Machine-learning estimates, not calculations

| compound | theory | remark | result |
|---|---|---|---|
| cubic Pr₂O₃(110)/LaGaO₃(001) junction | ML-r²SCAN+rVV10 | - | work of separation (WoS) 1.63 J/m2 |
| Cu₃Au(100)/Sb₂TeSe₂(0001) junction | ML-r²SCAN+rVV10 | this method failed a lab check: work of separation | work of separation (WoS) 1.15 J/m2 |
| Nb₃Pt(111)/CaO₂H₂(0001) junction | ML-r²SCAN+rVV10 | this method failed a lab check: work of separation | work of separation (WoS) 1.22 J/m2 |
| ScAl₃(111)/GaF₃(0001) junction | ML-r²SCAN+rVV10 | this method failed a lab check: work of separation | work of separation (WoS) 2.28 J/m2 |
| MnSb(10-11)/TiAlN₂(001) [rock salt (100)] junction | ML-r²SCAN+rVV10 | - | work of separation (WoS) 1.78 J/m2 |
| Pt(110)/La₂TiO₅(100) junction | ML-r²SCAN+rVV10 | this method failed a lab check: work of separation | work of separation (WoS) 1.93 J/m2 |
| TiRu(100)/Mg₂SiO₄(100) junction | ML-r²SCAN+rVV10 | this method failed a lab check: work of separation | work of separation (WoS) 1.55 J/m2 |
| TaTe₄(100)/monoclinic ZrO₂(11-1) junction | ML-r²SCAN+rVV10 | this method failed a lab check: work of separation | work of separation (WoS) 0.41 J/m2 |
| I4/m Zr5Te4(100) on Fm-3m ScS(100) | ML-r²SCAN+rVV10 | - | work of separation (WoS) 0.49 J/m2 |
| Ir(100)/AgCuS(100) junction | ML-r²SCAN+rVV10 | this method failed a lab check: work of separation | work of separation (WoS) 2.78 J/m2 |
| Cmcm Gd3NbO7(100) on P21/m HfSe3(001) | ML-r²SCAN+rVV10 | - | work of separation (WoS) 0.79 J/m2 |
| Na(110) on Si-ended Mo5Si3(110) (W5Si3 structure) | ML-r²SCAN+rVV10 | this method has passed no lab check, and failed one on pairs that react | interfacial cleavage energy 1.31 J/m2 |
| NbAs₂(20-1)/Sr₂TiO₄(110) junction | ML-r²SCAN+rVV10 | this method failed a lab check: work of separation | work of separation (WoS) 1.08 J/m2 |
| WN(0001)/ZrRu(100) junction | ML-r²SCAN+rVV10 | - | work of separation (WoS) 5.88 J/m2 |
| KErTe₂(10-14)/La₂O₂S(01-11) junction | ML-r²SCAN+rVV10 | - | work of separation (WoS) 0.61 J/m2 |
| YRh₂(111)/LaCd(111) junction | ML-r²SCAN+rVV10 | - | work of separation (WoS) 3.93 J/m2 |
| Cu₂CdSiS₄(010)/CaZn₂As₂(10-11) junction | ML-r²SCAN+rVV10 | - | work of separation (WoS) 0.49 J/m2 |
| Pm-3m LaPb3(100) on Cmcm TiSi2(001) | ML-r²SCAN+rVV10 | - | work of separation (WoS) 1.71 J/m2 |
| FeAs₂(101)/Zn₂SnO₄(001) [spinel (100)] junction | ML-r²SCAN+rVV10 | - | work of separation (WoS) 1.52 J/m2 |
| ZrAl₃(001)/V₈N(100) junction | ML-r²SCAN+rVV10 | - | work of separation (WoS) 4.3 J/m2 |
| Pnnm CuSe2(010) on P41212 SiO2(001) | ML-r²SCAN+rVV10 | this method failed a lab check: work of separation | work of separation (WoS) 0.67 J/m2 |
| MoP(10-10)/TmTl(111) junction | ML-r²SCAN+rVV10 | - | work of separation (WoS) 2.56 J/m2 |
| YbPd(110)/Co₂MnSi(110) junction | ML-r²SCAN+rVV10 | - | work of separation (WoS) 2.73 J/m2 |
| Ag(110)/Nb₅Te₄(110) junction | ML-r²SCAN+rVV10 | - | work of separation (WoS) 1.08 J/m2 |
| BaCu₂O₂(001)/orthorhombic CsPbBr₃(010) junction | ML-r²SCAN+rVV10 | - | work of separation (WoS) 0.93 J/m2 |
| Ca(100)/MnSb(10-10) junction | ML-r²SCAN+rVV10 | - | work of separation (WoS) 1.82 J/m2 |
| Nb(110)/RhTe(10-11) junction | ML-r²SCAN+rVV10 | - | work of separation (WoS) 3.4 J/m2 |
| SrRuO₃(010)/orthorhombic CaSnO₃(010) junction | ML-r²SCAN+rVV10 | this method failed a lab check: work of separation | work of separation (WoS) 3.02 J/m2 |
| ZrIr₃(111)/TiSb₂(110) junction | ML-r²SCAN+rVV10 | - | work of separation (WoS) 3.57 J/m2 |
| P63/mmc Ti2AlC(0001) on Cmcm Pd3S(111) | ML-r²SCAN+rVV10 | - | work of separation (WoS) 4.56 J/m2 |
| Pm-3m SrMg(111) on Fd-3m LiZn(111) | ML-r²SCAN+rVV10 | - | work of separation (WoS) 1.3 J/m2 |
| InAs(110)/KI(110) junction | ML-r²SCAN+rVV10 | - | work of separation (WoS) 0.24 J/m2 |